Surrogate-model predictions

crystal & space group & case & theory & pairing energy (> 0 is attractive) for (Sc(Hf)–N(i))^+2 from Sc(Hf)^-1 + N(i)^+3 [eV] \\
\hline
monoclinic hafnium oxide & P21/c & nearest-neighbor Sc(Hf)–N(i) pair & ML-HSE & 1.4 \\